* monoclinic Sr3GeO [#5]: ML-r²SCAN+rVV10 hole effective mass along the c axis 0.54 m₀
* triclinic C16H17N3O4 [#2]: ML-r2SCAN hole effective mass along the c axis 4.8 m₀
* AgInSeO [P2/m]: ML-r²SCAN+rVV10 hole effective mass along the c axis 1.30 m₀
* rhombohedral K2TiWO6 [#146]: ML-r2SCAN hole effective mass along the c axis 21.4 m₀